| crystal | theory | areal energy density of the interface [J m-2] |
|---|---|---|
| AlN (000-1) contacted by Ta5Si3 | ML-DFT (r2SCAN) | 2.82 |
| GaN (10-10) contacted by TiSi2 | ML-DFT (r2SCAN) | 1.19 |
| BeTe (001) contacted by Rh3Te2 | ML-DFT (r2SCAN) | 0.59 |
| CdTe (001) contacted by Zr5Si3 | ML-DFT (r2SCAN) | 0.26 |
| β-Ga2O3 (001) contacted by SnP3 | ML-DFT (r2SCAN) | 1.11 |
| Si (110) contacted by TiIr, with interfacial Se | ML-DFT (r2SCAN) | 0.28 |
| 4H-SiC (000-1) contacted by PtGa2 | ML-DFT (r2SCAN) | 1.59 |
| SiGe (110) contacted by ZrIr2 | ML-DFT (r2SCAN) | 0.24 |
| Si (110) contacted by MgB2, with interfacial In | ML-DFT (r2SCAN) | 0.98 |
| AlGaN2 (10-10) contacted by ScNi2Ga | ML-DFT (r2SCAN) | 0.29 |
| 3C-SiC (100) contacted by Er | ML-DFT (r2SCAN) | 0.81 |
| In2AsP (001) contacted by TaB | ML-DFT (r2SCAN) | 1.62 |
| Ni2In on GaN(000-1) | ML-DFT (r2SCAN) | 1.10 |
| BP (110) contacted by Bi | ML-DFT (r2SCAN) | 1.61 |
| VPt2 on GaAs(001) | ML-DFT (r2SCAN) | 0.90 |
| Mg on O-terminated diamond(001) | ML-DFT (r2SCAN) | -5.46 |
| BP (110) contacted by PtBi | ML-DFT (r2SCAN) | 1.34 |
| MoNi4 on 3C-SiC(110) | ML-DFT (r2SCAN) | 1.65 |
| Si (111) contacted by IrGa | ML-DFT (r2SCAN) | -0.16 |
| InGaP2 (110) contacted by ScPd | ML-DFT (r2SCAN) | -0.28 |
| AlGaAs2 (110) contacted by V3Pd | ML-DFT (r2SCAN) | 0.76 |
| c-BN (001) contacted by Cu2As | ML-DFT (r2SCAN) | 4.49 |
| 3C-SiC (100) contacted by PtGa | ML-DFT (r2SCAN) | 0.92 |
| InGaAs2 (001) contacted by Mg2Cu | ML-DFT (r2SCAN) | 0.07 |
| Si (110) contacted by ZrN | ML-DFT (r2SCAN) | 1.65 |
| YPt2 on AlN(000-1) | ML-DFT (r2SCAN) | 1.50 |
| β-Ga2O3 (001) contacted by W | ML-DFT (r2SCAN) | 1.69 |
| InP (100) contacted by TaIr3 | ML-DFT (r2SCAN) | 0.97 |
| SiGe (100) contacted by MoIr | ML-DFT (r2SCAN) | 0.39 |
| Si (110) contacted by ScNi2Ga | ML-DFT (r2SCAN) | -0.07 |
| AlGaN2 (0001) contacted by ZrGe2 | ML-DFT (r2SCAN) | 1.13 |
| Sc3CoC4 on Ga2AsSb(110) | ML-DFT (r2SCAN) | 0.07 |